Y8Ga8Ir3Pt (C2/m) by ML-r2SCAN -> interband ε2 (1.5 eV) 23.0
PdYSe (No. 198) by ML-r2SCAN -> interband ε2 (1.5 eV) 9.3
Ba2Zn4GaNd3 (No. 115) by ML-r2SCAN -> interband ε2 (1.5 eV) 22.1
Sc3Al15ZnPt2 (No. 8) by ML-r2SCAN -> interband ε2 (1.5 eV) 37.7
Ca5Mg5Pd3Au15 (No. 71) by ML-r2SCAN -> interband ε2 (1.5 eV) 19.2
Nd6BiP2S3 (C2/m) by ML-r²SCAN+rVV10 -> interband ε2 (1.5 eV) 2.36
Co3PtAu2Al3 (No. 156) by ML-r2SCAN -> interband ε2 (1.5 eV) 23.2
CrRu2Ir5 (No. 42) by ML-r2SCAN -> interband ε2 (1.5 eV) 47.3
LaZrGa14 (No. 225) by ML-r2SCAN -> interband ε2 (1.5 eV) 51.4
Ca2Ge2ZnSn3 (No. 8) by ML-r2SCAN -> interband ε2 (1.5 eV) 27.3
CaMg9Ag3 (No. 12) by ML-r2SCAN -> interband ε2 (1.5 eV) 16.1
Fe8Si2B (No. 12) by ML-r2SCAN -> interband ε2 (1.5 eV) 24.1
MgTiRuP2 (No. 119) by ML-r2SCAN -> interband ε2 (1.5 eV) 20.0
Y5Ir4Li (No. 123) by ML-r2SCAN -> interband ε2 (1.5 eV) 19.4
Y4Al12Cu7Ir (No. 107) by ML-r2SCAN -> interband ε2 (1.5 eV) 18.5
Zr7Ta3Bi12 (No. 2) by ML-r2SCAN -> interband ε2 (1.5 eV) 25.7